Surrogate-model predictions

When the N–vacancy complex (N(O)–V(Hf)) in ferroelectric orthorhombic hafnium dioxide is calculated with ML-HSE06, the complex binding energy for Fermi level at the host's own trapped hole's level (> 0 is attractive) is 4.01 eV. We ran surrogate HSE06 on the complex formed by substitutional Al and an interstitial vanadium atom in diamond cubic elemental silicon and found that its complex binding energy for (Al(Si)–vanadium(i))[1+] formed from Al(Si)[1-] + vanadium(i)[2+] (> 0 is attractive) is 1.17 eV. When As on C's site next to interstitial Na in C in Fd-3m is calculated with surrogate HSE06, the complex binding energy for (As(C)–Na(i))[1-] formed from As(C)[0] + Na(i)[1+] + 2 e⁻ (> 0 is attractive) is 1.91 eV. When Cl on N's site next to Sn on Al's site in wurtzite AlN in P63mc is calculated with surrogate HSE06, the complex binding energy for Fermi energy at the valence band edge (> 0 is attractive) is -1.44 eV. We ran ML-HSE06 on the Br–Hf complex (Br(N)–Hf(Ga)) in wurtzite gallium mononitride and found that its complex binding energy for (Br(N)–Hf(Ga))[1+] formed from Br(N)[0] + Hf(Ga)[1+] (> 0 is attractive) is 0.19 eV. We ran ML-predicted HSE06 on Cl on O's site next to Fe on In's site in bixbyite In2O3 in Ia-3 and found that its complex binding energy for (Cl(O)–Fe(In))[1+] formed from Cl(O)[1+] + Fe(In)[0] (> 0 is attractive) is 0.24 eV. We ran ML-HSE06 on the Cu–Zr complex (Cu(Y)–Zr(Y)) in cubic yttrium(III) oxide and found that its complex binding energy for Fermi energy at mid-gap (> 0 is attractive) is 0.79 eV. We ran ML-predicted HSE06 on the B–P complex (B(Si)–P(Si)) in zinc-blende Si0.5Ge0.5 (ordered alloy) and found that its complex binding energy for neutral defects (> 0 is attractive) is 1.38 eV. We ran ML-estimated HSE06 on the C–S complex (C(Al)–S(O)) in rhombohedral lanthanum aluminum oxide and found that its complex binding energy for Fermi energy at the conduction band edge (> 0 is attractive) is 1.47 eV. We ran ML-predicted HSE06 on the Ca–Cu complex (Ca(Sn)–Cu(i)) in cassiterite (tin(IV) oxide) and found that its complex binding energy for (Ca(Sn)–Cu(i))[1-] formed from Ca(Sn)[2-] + Cu(i)[1+] (> 0 is attractive) is 1.5 eV. We ran ML-predicted HSE06 on the Sc–K complex (Sc(Ga)–K(i)) in beta-gallia in C2/m and found that its complex binding energy for Fermi level at the host's own trapped hole's level (> 0 is attractive) is 0.12 eV. When the Te–Cu complex (Te(Ge)–Cu(i)) in diamond-cubic germanium is calculated with ML-predicted HSE06, the complex binding energy for (Te(Ge)–Cu(i))[1+] formed from Te(Ge)[2+] + Cu(i)[1+] + 2 e⁻ (> 0 is attractive) is 0.01 eV. We ran ML-HSE06 on F on O's site next to Sc on Zn's site in wurtzite ZnO in P63mc and found that its complex binding energy for (F(O)–Sc(Zn))[2+] formed from F(O)[1+] + Sc(Zn)[1+] (> 0 is attractive) is -0.66 eV. We ran ML-HSE06 on the Li–Sn complex (Li(Ge)–Sn(Ge)) in quartz-type germanium oxide and found that its complex binding energy for (Li(Ge)–Sn(Ge))[1+] formed from Li(Ge)[1+] + Sn(Ge)[0] (> 0 is attractive) is 0.79 eV. We ran ML-estimated HSE06 on the Al–Cu complex (Al(Zr)–Cu(Hf)) in ordered Hf0.5Zr0.5O2 in Pc (ordered alloy) and found that its complex binding energy for (Al(Zr)–Cu(Hf))[1+] formed from Al(Zr)[0] + Cu(Hf)[1+] (> 0 is attractive) is 1.22 eV. We ran estimated HSE06 on the Y–Zn complex (Y(Zr)–Zn(Zr)) in monoclinic zirconium oxide and found that its complex binding energy for neutral defects (> 0 is attractive) is 1.1 eV.